In₀.₃₇₅Al₀.₂₅Ga₀.₃₇₅As/Al₀.₁₈₇₅Ga₀.₈₁₂₅As₀.₈₇₅P₀.₁₂₅ interface on a (110) InP substrate / ML-HSE06 + SOC (remark: this method failed a lab check) / ΔE_c (Al₀.₁₈₇₅Ga₀.₈₁₂₅As₀.₈₇₅P₀.₁₂₅ relative to In₀.₃₇₅Al₀.₂₅Ga₀.₃₇₅As): -0.02 eV
InAlP (In fraction 0.75)/In₀.₄₃₇₅Al₀.₅Ga₀.₀₆₂₅As₀.₃₇₅P₀.₆₂₅ interface on a (001) InP substrate / ML-HSE06 + SOC (remark: this method failed a lab check) / ΔE_c (In₀.₄₃₇₅Al₀.₅Ga₀.₀₆₂₅As₀.₃₇₅P₀.₆₂₅ relative to In₀.₇₅Al₀.₂₅P): 0.09 eV
AlGaAs (Al fraction 0.4375)/In₀.₀₆₂₅Al₀.₅₆₂₅Ga₀.₃₇₅Sb interface on a (001) GaAs substrate / ML-HSE06 + SOC (remark: this method failed a lab check) / ΔE_c (In₀.₀₆₂₅Al₀.₅₆₂₅Ga₀.₃₇₅Sb relative to Al₀.₄₃₇₅Ga₀.₅₆₂₅As): -0.31 eV
In0.375Al0.1875Ga0.4375As/Zn0.75Cd0.25S0.8125Te0.1875 on InP(001) / ML-HSE06 + SOC (remark: this method failed a lab check) / ΔE_c (Zn₀.₇₅Cd₀.₂₅S₀.₈₁₂₅Te₀.₁₈₇₅ relative to In₀.₃₇₅Al₀.₁₈₇₅Ga₀.₄₃₇₅As): 0.25 eV
SiGe (Ge fraction 0.625)/SiGe (Ge fraction 0.0625) interface on a (001) Si₀.₅Ge₀.₅ substrate / ML-HSE06 + SOC (remark: this method failed a lab check) / ΔE_c (Si₀.₉₃₇₅Ge₀.₀₆₂₅ relative to Si₀.₃₇₅Ge₀.₆₂₅): -0.48 eV
In₀.₃₇₅Al₀.₄₃₇₅Ga₀.₁₈₇₅As₀.₃₁₂₅Sb₀.₆₈₇₅/Al₀.₈₇₅Ga₀.₁₂₅As₀.₅Sb₀.₅ interface on a (110) InAs substrate / ML-HSE06 + SOC (remark: this method failed a lab check) / ΔE_c (Al₀.₈₇₅Ga₀.₁₂₅As₀.₅Sb₀.₅ relative to In₀.₃₇₅Al₀.₄₃₇₅Ga₀.₁₈₇₅As₀.₃₁₂₅Sb₀.₆₈₇₅): 0.17 eV
InGaAs (In fraction 0.1875)/In₀.₃₁₂₅Al₀.₁₂₅Ga₀.₅₆₂₅P interface on a (110) Ge substrate / ML-HSE06 + SOC (remark: this method failed a lab check) / ΔE_c (In₀.₃₁₂₅Al₀.₁₂₅Ga₀.₅₆₂₅P relative to In₀.₁₈₇₅Ga₀.₈₁₂₅As): 0.45 eV
Al0.5Ga0.5As0.25P0.75/In0.75Ga0.25As on GaP(001) / ML-HSE06 + SOC (remark: this method failed a lab check) / ΔE_c (In₀.₇₅Ga₀.₂₅As relative to Al₀.₅Ga₀.₅As₀.₂₅P₀.₇₅): -0.53 eV
In₀.₆₂₅Al₀.₃₇₅As₀.₅₆₂₅P₀.₄₃₇₅/Al₀.₃₇₅Ga₀.₆₂₅As₀.₅Sb₀.₅ interface on a (001) InP substrate / ML-HSE06 + SOC (remark: this method failed a lab check) / ΔE_c (Al₀.₃₇₅Ga₀.₆₂₅As₀.₅Sb₀.₅ relative to In₀.₆₂₅Al₀.₃₇₅As₀.₅₆₂₅P₀.₄₃₇₅): 0.31 eV
In₀.₆₂₅Al₀.₁₈₇₅Ga₀.₁₈₇₅As/MgSSe (Se fraction 0.375) interface on a (001) GaAs substrate / ML-HSE06 + SOC (remark: this method failed a lab check) / ΔE_c (MgS₀.₆₂₅Se₀.₃₇₅ relative to In₀.₆₂₅Al₀.₁₈₇₅Ga₀.₁₈₇₅As): 0.74 eV
AlAsSb (Sb fraction 0.875)/In₀.₀₆₂₅Ga₀.₉₃₇₅As₀.₃₁₂₅Sb₀.₆₈₇₅ interface on a (001) GaSb substrate / ML-HSE06 + SOC (remark: this method failed a lab check) / ΔE_c (In₀.₀₆₂₅Ga₀.₉₃₇₅As₀.₃₁₂₅Sb₀.₆₈₇₅ relative to AlAs₀.₁₂₅Sb₀.₈₇₅): -0.77 eV
GaAs0.5Sb0.5/In0.0625Al0.5625Ga0.375As0.375Sb0.625 on InAs0.4375P0.5625(110) / ML-HSE06 + SOC (remark: this method failed a lab check) / ΔE_c (In₀.₀₆₂₅Al₀.₅₆₂₅Ga₀.₃₇₅As₀.₃₇₅Sb₀.₆₂₅ relative to GaAs₀.₅Sb₀.₅): 0.67 eV
InAs₀.₁₈₇₅P₀.₇₅Sb₀.₀₆₂₅/CdMgSe (Cd fraction 0.8125) interface on a (001) ZnTe substrate / ML-HSE06 + SOC (remark: this method failed a lab check) / ΔE_c (Cd₀.₈₁₂₅Mg₀.₁₈₇₅Se relative to InAs₀.₁₈₇₅P₀.₇₅Sb₀.₀₆₂₅): 0.15 eV
InGaN (In fraction 0.1875)/In₀.₂₅Al₀.₁₈₇₅Ga₀.₅₆₂₅N interface on a (0001) GaN substrate / ML-HSE06 + SOC (remark: this method failed a lab check) / ΔE_c (In₀.₂₅Al₀.₁₈₇₅Ga₀.₅₆₂₅N relative to In₀.₁₈₇₅Ga₀.₈₁₂₅N): 0.09 eV
SiGe (Ge fraction 0.75)/SiGe (Ge fraction 0.1875) interface on a (001) Si₀.₇₅Ge₀.₂₅ substrate / ML-HSE06 + SOC (remark: this method failed a lab check) / ΔE_c (Si₀.₈₁₂₅Ge₀.₁₈₇₅ relative to Si₀.₂₅Ge₀.₇₅): -0.28 eV
InAlSb (In fraction 0.25)/In₀.₂₅Al₀.₇₅As₀.₅Sb₀.₅ interface on a (001) InP substrate / ML-HSE06 + SOC (remark: this method failed a lab check) / ΔE_c (In₀.₂₅Al₀.₇₅As₀.₅Sb₀.₅ relative to In₀.₂₅Al₀.₇₅Sb): 0.13 eV
HgMgS (Hg fraction 0.0625)/ZnSe interface on a (110) Ge substrate / ML-HSE06 + SOC (remark: this method failed a lab check) / ΔE_c (ZnSe relative to Hg₀.₀₆₂₅Mg₀.₉₃₇₅S): -0.18 eV
AlGaAs (Al fraction 0.3125)/SiGe (Ge fraction 0.5) interface on a (001) Si₀.₆₂₅Ge₀.₃₇₅ substrate / ML-HSE06 + SOC (remark: this method failed a lab check) / ΔE_c (Si₀.₅Ge₀.₅ relative to Al₀.₃₁₂₅Ga₀.₆₈₇₅As): -0.24 eV
Hg0.1875Zn0.75Cd0.0625Te/GaAs0.625Sb0.375 on GaSb(110) / ML-HSE06 + SOC (remark: this method failed a lab check) / ΔE_c (GaAs₀.₆₂₅Sb₀.₃₇₅ relative to Hg₀.₁₈₇₅Zn₀.₇₅Cd₀.₀₆₂₅Te): -0.99 eV
In0.1875Al0.375Ga0.4375As/Al0.625Ga0.375As on GaAs(001) / ML-HSE06 + SOC (remark: this method failed a lab check) / ΔE_c (Al₀.₆₂₅Ga₀.₃₇₅As relative to In₀.₁₈₇₅Al₀.₃₇₅Ga₀.₄₃₇₅As): 0.11 eV
SiGe (Ge fraction 0.4375)/SiGe (Ge fraction 0.28125) interface on a (001) Si substrate / ML-HSE06 + SOC (remark: this method failed a lab check) / ΔE_c (Si₀.₇₁₈₇₅Ge₀.₂₈₁₂₅ relative to Si₀.₅₆₂₅Ge₀.₄₃₇₅): -0.06 eV
GaAsP (P fraction 0.1875)/InSb interface on a (001) InP substrate / ML-HSE06 + SOC (remark: this method failed a lab check) / ΔE_c (InSb relative to GaAs₀.₈₁₂₅P₀.₁₈₇₅): 0.13 eV
InAlP (In fraction 0.625)/Zn₀.₄₃₇₅Cd₀.₅₆₂₅S₀.₄₃₇₅Se₀.₅₆₂₅ interface on a (001) GaAs substrate / ML-HSE06 + SOC (remark: this method failed a lab check) / ΔE_c (Zn₀.₄₃₇₅Cd₀.₅₆₂₅S₀.₄₃₇₅Se₀.₅₆₂₅ relative to In₀.₆₂₅Al₀.₃₇₅P): -0.70 eV
Hg₀.₂₅Zn₀.₄₃₇₅Cd₀.₃₁₂₅Se/ZnSeTe (Te fraction 0.25) interface on a (110) Ge substrate / ML-HSE06 + SOC (remark: this method failed a lab check) / ΔE_c (ZnSe₀.₇₅Te₀.₂₅ relative to Hg₀.₂₅Zn₀.₄₃₇₅Cd₀.₃₁₂₅Se): 0.88 eV
In₀.₃₇₅Al₀.₁₂₅Ga₀.₅As/InGaP (In fraction 0.3125) interface on a (110) InP substrate / ML-HSE06 + SOC (remark: this method failed a lab check) / ΔE_c (In₀.₃₁₂₅Ga₀.₆₈₇₅P relative to In₀.₃₇₅Al₀.₁₂₅Ga₀.₅As): 0.16 eV
SiGe (Ge fraction 0.1875)/GaAsP (P fraction 0.4375) interface on a (001) Si₀.₉₆₈₇₅Sn₀.₀₃₁₂₅ substrate / ML-HSE06 + SOC (remark: this method failed a lab check) / ΔE_c (GaAs₀.₅₆₂₅P₀.₄₃₇₅ relative to Si₀.₈₁₂₅Ge₀.₁₈₇₅): 0.47 eV
AlGaSb (Al fraction 0.875)/InAlAs (In fraction 0.625) interface on a (110) GaSb substrate / ML-HSE06 + SOC (remark: this method failed a lab check) / ΔE_c (In₀.₆₂₅Al₀.₃₇₅As relative to Al₀.₈₇₅Ga₀.₁₂₅Sb): -1.07 eV
In0.125Al0.3125Ga0.5625N/AlN on AlN(0001) / ML-HSE06 + SOC (remark: this method failed a lab check) / ΔE_c (AlN relative to In₀.₁₂₅Al₀.₃₁₂₅Ga₀.₅₆₂₅N): 1.51 eV
HgCdTe (Hg fraction 0.5625)/HgMgTe (Hg fraction 0.125) interface on a (110) In₀.₆₈₇₅Al₀.₃₁₂₅Sb substrate / ML-HSE06 + SOC (remark: this method failed a lab check) / ΔE_c (Hg₀.₁₂₅Mg₀.₈₇₅Te relative to Hg₀.₅₆₂₅Cd₀.₄₃₇₅Te): 1.23 eV
In₀.₃₁₂₅Al₀.₃₇₅Ga₀.₃₁₂₅As₀.₂₅Sb₀.₇₅/AlGaSb (Al fraction 0.75) interface on a (110) InAs substrate / ML-HSE06 + SOC (remark: this method failed a lab check) / ΔE_c (Al₀.₇₅Ga₀.₂₅Sb relative to In₀.₃₁₂₅Al₀.₃₇₅Ga₀.₃₁₂₅As₀.₂₅Sb₀.₇₅): 0.35 eV
GaSb/InAlAs (In fraction 0.0625) interface on a (110) GaSb substrate / ML-HSE06 + SOC (remark: this method failed a lab check) / ΔE_c (In₀.₀₆₂₅Al₀.₉₃₇₅As relative to GaSb): -0.21 eV
Ge/AlP on Ge(110) / ML-HSE06 + SOC (remark: this method failed a lab check) / ΔE_c (AlP relative to Ge): -0.27 eV